Q: What does ML-r2SCAN give for Hf3Ni2Cu (Cmmm)?
A: The states at the Fermi level is 0.79 per eV per atom.